Neural-network predictions for materials that may not exist (not simulated directly)

With ML-r²SCAN, we obtain for the interchange of one Cu atom and one Ru atom in CuLa2NRu [P4/mmm] (charge: 0) a site-exchange energy for two neighboring atoms of 1.61 eV. Calculations on S and P on each other's sites in CdAl4P4S [I-4] (charge: 0) with ML-r2SCAN+rVV10 yield a site-exchange energy for two neighboring atoms of 0.34 eV. With ML-r²SCAN, we obtain for the interchange of one Ba atom and one K atom in BaHgKSb [P4/nmm] (charge: 0) a site-exchange energy for two neighboring atoms of 0.13 eV. Calculations on As and Ca on each other's sites in Ca4As2O [I4/mmm] (charge: 0) with ML-r2SCAN+rVV10 yield a site-exchange energy for two neighboring atoms of 7.33 eV.